Properties predicted by machine learning for materials that may not exist (not calculations):

According to ML-r2SCAN, Y2ZnCuPd2Ru4 [R3] has a bulk modulus B of 160 GPa. At the ML-r2SCAN level, the La-Ta-Ru compound LaTa2Ru3 [P4/mmm] shows a bulk modulus B of 170 GPa.